{"formula": "orthorhombic La2RhPd2", "sg": "No. 38", "xc": "ML-r²SCAN", "interband ε2 (1 eV)": 25}
{"formula": "tetragonal V8Cr2Rh", "sg": "No. 127", "xc": "ML-r²SCAN", "rms Fermi velocity [×10⁵ m/s]": 3.7}
{"formula": "monoclinic La2NiYO6", "sg": "No. 14", "xc": "ML-r2SCAN+U shifted to the HSE06 gap", "direct absorption at 589 nm [per μm]": 0}
{"formula": "orthorhombic Rb7TaAs4", "sg": "No. 31", "xc": "ML-r2SCAN+rVV10", "hole mass (along c) [m_e]": 4}